| formula | symmetry | case | functional | remark | transition level ε(-1/0) measured from the VBM [eV] |
|---|---|---|---|---|---|
| GaSe2 | P1, no. 1 | N on the Se site | ML-r²SCAN+rVV10 with HSE06 band edges | further charges may be stable | 0.51 |
| SiSe2 | P21/c | B on Si's site | ML-r²SCAN+rVV10 with HSE06 band edges | further charges may be stable | 1.00 |
| Ca4RhTaO8 | Cmmm, no. 65 | Li on the Ca site | ML-r²SCAN with HSE06 band edges | further charges may be stable | 0.86 |
| Cu2HgIn2S5 | Cm, no. 8 | Mg on the In site | ML-HSE06 hybrid DFT | further charges may be stable | 0.06 |
| CuGa3As2Te2 | P-4m2, no. 115 | Si on the As site | ML-HSE06 hybrid DFT | further charges may be stable | 0.04 |
| Ba2P2Se6 | P21/c, no. 14 | As on the Se site | ML-r²SCAN+rVV10 with HSE06 band edges | further charges may be stable | 1.36 |
| La2Zr2O7 | C2/m, no. 12 | Nb on the Zr site | ML-DD-RSH-CAM | further charges may be stable | 6.39 |
| Ag2SnCaSe4 | I-4 | Ag vacancy | ML-r²SCAN+rVV10 with HSE06 band edges | further charges may be stable | 0.12 |
| LaY7O12 | C2/c, no. 15 | Mg on the Y site | ML-r²SCAN with HSE06 band edges | further charges may be stable | 1.15 |
| ZnIn2S4 | P-42m, no. 111 | P on the S site | ML-r²SCAN+rVV10 with HSE06 band edges | further charges may be stable | 1.28 |
| Mg2ZnTe3 | Cc, no. 9 | Li on the Zn site | ML-r²SCAN+rVV10 with HSE06 band edges | further charges may be stable | 0.36 |
| WSeS | P-6m2 | W vacancy | ML-r²SCAN+rVV10 with HSE06 band edges | further charges may be stable | 0.80 |